Estimated by a model fitted to DFT

ML-predicted r2SCAN+rVV10 predicts that Pt(110) (Fm-3m) covered by Tm(10-10) (P6_3/mmc) has a work of separation of 5.62 J/m².
ML-predicted r2SCAN+rVV10 gives FeSi(100) (P2_13) covered by PbTiO3(100) (P4mm) a work of separation of 1.8 J/m².
ML-predicted r2SCAN+rVV10 predicts that HoMg(110) (Pm-3m) covered by Pd4Se(100) (P-42_1c) has a work of separation of 4.04 J/m².
ML-predicted r2SCAN+rVV10 gives Fm-3m YP(100) on P-3m1 TiS2(0001) (remark: this method failed a lab check: work of separation) a work of separation of 0.7 J/m².